Surrogate-model predictions

formula, symmetry, case, method, remark, transition level above valence band (+6/+5) [eV]
HfSiO4, I41/amd, single N atom replacing O paired with the Ta_Si substitutional defect at nearest-neighbour distance, ML-HSE06, shallow levels aren't counted, 0.51